Machine-learning estimates for known or invented materials

We ran ML-r2SCAN and r2SCAN+rVV10 on WMo3Se2S6 (space group P-6m2) and found that its ε(0) is 11.7. When BaMgCO3F2 (space group No. 166) is calculated with ML-r2SCAN, the ε(0) is 9.5.